Surrogate-model predictions for possibly hypothetical materials (not calculations)

When monoclinic Co₂Al₉(001) on top of cubic CuBr(110) is calculated with ML-r2SCAN+rVV10 with HSE06 band edges (remark: this method failed a lab check), the electron barrier is 1.2 eV.
We ran an ML model of a dielectric-dependent hybrid + SOC on the CaZrO₃–LaAl₀.₇₅Y₀.₂₅O₃ heterointerface, pseudomorphic on SrZr₀.₅Sn₀.₅O₃(001) (remark: this method failed a lab check) and found that its electron barrier from the first layer into the second is 0.5 eV.